Machine-learning estimates, not calculations

Crystal; Method; Ideal work of separation [J/m²]
Fm-3m TiN(100) on R-3m LiPb(11-20); ML-predicted r2SCAN+rVV10; 0.94
PrMg(100) grown on SrMg(100); ML-predicted r2SCAN+rVV10; 1.33
AgScO₂(0001) grown on MgPSe₃(0001); ML-predicted r2SCAN+rVV10; 0.85
hexagonal Co(0001) grown on PdSi(101); ML-predicted r2SCAN+rVV10; 3.45